In place of calculations or measurements, all entries below give a machine-learned model's estimate of what the named method would yield. Some random noise has been added.

In the case of the In(101)/zircon-type HfSiO4(101) interface after the addition of 4.0 atoms of N per square nanometre (remark: not checked against measurements), the work of separation after relaxation from ML-r2SCAN is 1.52 J/m².
As for tugarinovite-type MoO2(-101) coated with Ru(0001), with Cl at 3.7 atoms per nm² at the boundary (remark: this method has passed no lab check, and failed one on pairs that react), the film-substrate work of separation (including relaxation, with the impurity remaining on the surface where it is more stable) with ML-r2SCAN+rVV10 comes out at 0.85 J/m2.
With the ML-r2SCAN functional, the impurity-modified work of separation for Mo(110) in contact with W2C(111) (ζ-Fe2N structure) across an interface containing 6.1 atoms/nm² of O (remark: not checked against measurements) works out to about 2.5 J/m².
If you need the interfacial work of separation (both surfaces relaxed, impurity retained by the one that binds it more strongly) for Au(111) bonded to NbC(110) (rock salt structure) with C at 10.1 atoms per nm² in between (remark: this method has passed no lab check, and failed one on pairs that react), ML-r2SCAN+rVV10 gives 1.3 J/m².
The predicted work of separation (relaxed, with the impurity staying on whichever surface gives the lower energy) for the interface between AgMg(110) and Mg-ended aluminium diboride-type MgB2(0001) containing 2.2e14 S atoms per square centimetre (remark: this method has passed no lab check, and failed one on pairs that react), using ML-r2SCAN+rVV10, is 1.4 J/m2.
ML-r2SCAN+rVV10 puts the impurity-modified work of separation for an overlayer of Au(001) on ζ-Fe2N-type W2C(101) with B impurities at 4.7e14 cm⁻² at the buried interface (remark: this method has passed no lab check, and failed one on pairs that react) at 2.0 J/m².
For the relaxed film-substrate work of separation of the K(110)/FeB-type TiSi(001) stack with a sheet density of 7.8e14 C atoms per cm² between the layers (remark: this method has passed no lab check, and failed one on pairs that react), ML-r2SCAN+rVV10 yields about 1.3 J/m².
The ML-r2SCAN+rVV10 data give the relaxed work of adhesion for rock salt-type NaCl(001) covered first with Cr at 5.8 atoms per nm² and then with Ta(110) (remark: this method failed a lab check: a work of adhesion's change between two substrates) as 0.6 J/m².
Density functional theory with ML-r2SCAN+rVV10 puts the interfacial work of separation for NiAl(110) deposited over N at a dose of 4.5e14 cm^-2 on Al-ended 211 MAX-type Ti2AlC(0001) (remark: this method has passed no lab check, and failed one on pairs that react) at about 1.8 J/m2.
ML-r2SCAN+rVV10 impurity-modified work of separation for the Ta(110)-on-MgO(110) (rock salt structure) interface carrying 12.6 atoms of Si per square nanometre (remark: this method failed a lab check: a work of adhesion's change between two substrates): 1.7 J/m2.
Q: What is the ML-r2SCAN relaxed film-substrate work of separation for Al3Sc(111) bonded to WSi2(001) (molybdenum disilicide structure) with C impurities at 3.6e14 cm⁻² in between (remark: not checked against measurements)? A: about 2.0 J/m².
With ML-r2SCAN, the impurity-modified work of separation for the interface between Pt(001) and rutile-type RuO2(101) containing S at 0.70 monolayer coverage (remark: not checked against measurements) is 0.12 J/m².
Within ML-r2SCAN, the work of separation (relaxed, with the impurity staying on whichever surface gives the lower energy) for the Rh(001)/IrO2(100) (rutile structure) boundary decorated with 7.1 N atoms per square nanometre (remark: not checked against measurements) comes to 1.6 J/m².
The short answer is that the ML-r2SCAN+rVV10 work of separation (relaxed, with the impurity staying on whichever surface gives the lower energy) for the Cu(001)/Al2O3(11-20) (corundum structure) interface after the addition of 5.6 atoms of H per square nanometre (remark: this method failed a lab check: a work of adhesion's change between two substrates) is about 1.26 J/m2.
Estimated relaxed separation work (lower of the values for leaving the impurity on the film or on the substrate) for the Pd(111)/Ti-ended TiB2(0001) (aluminium diboride structure) junction incorporating 5.4e14 atoms/cm² of Ti (remark: this method has passed no lab check, and failed one on pairs that react) (ML-r2SCAN+rVV10): 3.9 J/m².
At the ML-r2SCAN+rVV10 level, the impurity-modified work of separation for the Pt(001)/HfO2(-111) (baddeleyite structure) interface after the addition of 4.6e14 B atoms per square centimetre (remark: this method failed a lab check: a work of adhesion's change between two substrates) is 1.6 J/m².
Question: For β-YF3-type YF3(001) covered first with 4.6e14 atoms/cm² of O and then with RuAl(110) (remark: not checked against measurements), what is the relaxed adhesion energy (work per area to split the interface, minimized over which surface keeps the impurity) in ML-r2SCAN? Answer: 0.8 J/m2.
